Estimates for ideal, clean interfaces

compound; theory; remark; work of separation [J/m2]
RbHoO2(0001) [R-3m]/K2PtCl6(111) [Fm-3m] junction; ML-r2SCAN+rVV10; -; 0.5
R-3m Bi3Se4(0001) on Pm-3m YbHg(100); ML-r2SCAN+rVV10; -; 2.79
Fm-3m CdF2(110) on F-43m GaSb(110); ML-r2SCAN+rVV10; -; 0.71
SiO2(100) [P43212]/Sb2Te3(0001) [R-3m] junction; ML-r2SCAN+rVV10; -; 0.66
CuS2(100) [Pa-3]/LuMg(100) [Pm-3m] junction; ML-r2SCAN+rVV10; -; 5.57
Pnnm RuAs2(101) on Fm-3m CdO(100); ML-r2SCAN+rVV10; -; 1.11
Nb3Pt(110) [Pm-3n]/Cu3Al(100) [Pmmn] junction; ML-r2SCAN+rVV10; -; 3.67
Ag2F(01-11) [P-3m1]/VH2(110) [Fm-3m] junction; ML-r2SCAN+rVV10; -; 2.22
TaNi2(001) [I4/mmm]/Ta3AlC2(0001) [P63/mmc] junction; ML-r2SCAN+rVV10; -; 5.25
MoP2(010) [Cmc21]/BaBr2(101) [Pnma] junction; ML-r2SCAN+rVV10; this method failed a lab check: work of separation; 0.41
ThTe(110) [Pm-3m]/Rb2S(111) [Fm-3m] junction; ML-r2SCAN+rVV10; this method failed a lab check: work of separation; 0.42
Cd(0001)/B-ended ScB2(0001) interface; ML-r2SCAN+rVV10; this method has passed no lab check, and failed one on pairs that react; 2.15
Nb5N6(10-10) [P63/mcm]/BiVO4(010) [C2/c] junction; ML-r2SCAN+rVV10; this method failed a lab check: work of separation; 2.84
P42/mnm CrO2(101) on P-62m TaN(10-10); ML-r2SCAN+rVV10; -; 3.81
ZrRh3(100) [Pm-3m]/Cu2ZnGeSe4(001) [I-42m] junction; ML-r2SCAN+rVV10; this method failed a lab check: work of separation; 2.42
HoRh(110) [Pm-3m]/AgAlTe2(101) [I-42d] junction; ML-r2SCAN+rVV10; this method failed a lab check: work of separation; 1.64
Pnma HfSi(001) on Pnma ZrPtGe(001); ML-r2SCAN+rVV10; -; 3.35
Cd(0001)/AlN(11−20) interface; ML-r2SCAN+rVV10; this method failed its lab check; 0.85
Fd-3m LaRh2(110) on Fm-3m DyH2(110); ML-r2SCAN+rVV10; -; 2.46
Sn(100) [I41/amd]/YMg(110) [Pm-3m] junction; ML-r2SCAN+rVV10; -; 2.08
Pm-3m TmTl(111) on Fm-3m Ag(110); ML-r2SCAN+rVV10; -; 1.99
Na(110)/ZrSi(111) interface; ML-r2SCAN+rVV10; this method has passed no lab check, and failed one on pairs that react; 1.09
Ni3Sn4(100) [C2/m]/PtSi(101) [Pnma] junction; ML-r2SCAN+rVV10; -; 2.95
Fm-3m TbTe(100) on P63/mmc LaSeF(10-12); ML-r2SCAN+rVV10; this method failed a lab check: work of separation; 0.91